Estimates, from a fitted model

# ML-estimated fundamental gap [electron-volts]; ML-estimated formation enthalpy [eV/atom]
Te4B4Ge | 1.6 0.00
GaSe0.44Te0.56 | 1.6 -0.67
Rb2TeO1.18Br4.82 (Fm-3m) | 2.0 -1.26
HoFe0.67Cr0.33O3 | 1.9 -2.96
Cr2MnO5Zn | 2.6 -2.23
In2MgTe4 (Fd-3m) | 1.4 -0.59
Ge2MnN4Zr (Pna2_1) | 1.9 -0.67
HgIn4P4Se (R3m) | 1.0 -0.34
Ag4Bi2S3O2 | 1.3 -0.47
Ho2O5Ti | 3.9 -3.74
In0.8K0.2As | 0.48 -0.32
La0.85Nd0.15FeO3 | 2.2 -2.85
Li0.97I0.03Cl (Fm-3m) | 8.1 -2.07
In0.01Ga0.99P | 2.3 -0.52
LaNbO6Sr2 | 4.0 -3.34
Cu3F4H8N2P4S12 (P2_1/c) | 2.4 -0.67
Br2Ca3O4Ti (Pnma) | 3.5 -3.10
GeHgSe3 | 1.7 -0.32
F17Na2O5Y7Zr | 7.1 -4.10
Nd0.99La0.01H3O3 | 5.4 -2.09
TlScP2S6.9Se0.1 | 2.2 -0.80
S0.83O0.17 | 2.7 -0.29
Ba2PBiSe5 | 1.5 -1.19
As2S8SrZr | 2.1 -0.92
KGd2Te5Ag3 | 1.2 -0.98
Ba2InLaTe5 | 1.4 -1.51
GeIn2Li2Te6 | 1.2 -0.53
Br6Cs4Se | 2.5 -1.51
Li0.7Ag0.3InSe2 | 1.8 -0.81
Cu6Eu5O4S7 | 1.4 -1.78
GeLi2Mg | 0.9 -0.42
C4Ga4Si | 2.0 0.07